# Surrogate-model predictions

ML-r²SCAN predicts that the (141) facet of Sr3CaGe2 (space group Ibam, No. 72) has an ionisation energy of 2.46 eV.

ML-r2SCAN+rVV10 gives the (110) surface of Na2CaF4 (space group Cmmm) an ionisation energy of 7.41 eV.

ML-GGA-PBEsol gives the (010) surface of NaSrHgInS4 (space group Pc) an ionisation energy of 5.65 eV.

ML-r²SCAN predicts that the (11-21) surface of BaRu2O6 (space group P-31m) has an ionisation energy of 5.24 eV.

ML-r2SCAN+rVV10 predicts that the (001) surface of Sb2S3 (space group C2/m) has an ionisation energy of 5.87 eV.

ML-r²SCAN gives the (010) facet of K4Re3TcO16 (space group Fddd, No. 70) an ionisation energy of 7.22 eV.

ML-r²SCAN gives the (110) facet of InGa15N16 (space group Im-3m, No. 229) an ionisation energy of 5.15 eV.

ML-r²SCAN gives the (10-12) facet of TlNpO2(CO3) (space group P6_3/mmc, No. 194) an ionisation energy of 5.21 eV.

ML-r2SCAN+rVV10 predicts that the (100) facet of AmTaO4 (space group C2/c, No. 15) has an ionisation energy of 4.94 eV.

ML-r²SCAN gives the (112) facet of sodium lutetium fluoride (space group I4_1/a, No. 88) an ionisation energy of 8.73 eV.

ML-r²SCAN gives the (010) surface of AlOF (space group Pca21) an ionisation energy of 8.90 eV.

ML-r²SCAN predicts that the (10-1) surface of C9H12N4O (space group P21) has an ionisation energy of 5.43 eV.

ML-r²SCAN predicts that the (11-20) facet of Mg4ZnSe5 (space group R3m, No. 160) has an ionisation energy of 6.29 eV.

ML-r²SCAN predicts that the (100) facet of Ni2TiSi2O8 (space group P2_1, No. 4) has an ionisation energy of 6.98 eV.

ML-r²SCAN predicts that the (121) facet of MgZnSi5O12 (space group P2/c, No. 13) has an ionisation energy of 7.10 eV.

ML-r2SCAN+rVV10 predicts that the (31-2) surface of CaZn(SO4)2 (space group C2/m) has an ionisation energy of 7.80 eV.

ML-r2SCAN+rVV10 predicts that the (102) facet of Tl2BaSnSe4 (space group P-42_1c, No. 114) has an ionisation energy of 4.73 eV.

ML-r2SCAN+D4 gives the (001) surface of CoSbS2 (space group Pnma) an ionisation energy of 5.02 eV.

ML-r²SCAN gives the (130) facet of Mg3MoN4 (space group C2, No. 5) an ionisation energy of 4.40 eV.

ML-r²SCAN gives the (100) facet of RbGaTe2 (space group I4/mcm, No. 140) an ionisation energy of 5.42 eV.

ML-r²SCAN gives the (010) facet of gallium(III) sulfide (space group Cc, No. 9) an ionisation energy of 6.25 eV.

ML-r²SCAN gives the (-212) facet of Tl4Al2SiTe2S5 (space group P-1, No. 2) an ionisation energy of 5.13 eV.

ML-r²SCAN predicts that the (110) facet of Cd2SSe (space group I-42d, No. 122) has an ionisation energy of 6.13 eV.

ML-GGA-PBEsol gives the (111) facet of NaPb2ReO6 (space group Pa-3, No. 205) an ionisation energy of 5.44 eV.

ML-r²SCAN predicts that the (001) surface of NaMnTiO4 (space group P4322) has an ionisation energy of 4.62 eV.

ML-r2SCAN+U+rVV10 predicts that the (001) facet of Cs2Ni5Al2O6(AsO4)2 (space group P-1, No. 2) has an ionisation energy of 3.04 eV.

ML-r2SCAN+rVV10 gives the (110) surface of C4H14ClErO9 (space group C2/c) (remark: 4f levels left out) an ionisation energy of 6.86 eV.

ML-r²SCAN predicts that the (0001) facet of AgNa5O3 (space group P-3m1, No. 164) has an ionisation energy of 2.67 eV.

ML-r2SCAN+rVV10 predicts that the (10-1) facet of Cs3AsTe3 (space group C2/c, No. 15) has an ionisation energy of 3.86 eV.

ML-r2SCAN+rVV10 predicts that the (001) facet of Pb3Bi2Te6 (space group Cmcm, No. 63) has an ionisation energy of 5.20 eV.

ML-r2SCAN+U predicts that the (10-1) facet of Cu3Ni6PtSe8O34 (space group P-1, No. 2) has an ionisation energy of 7.10 eV.

ML-r²SCAN predicts that the (01-18) facet of RbSeF6 (space group R-3m, No. 166) has an ionisation energy of 7.07 eV.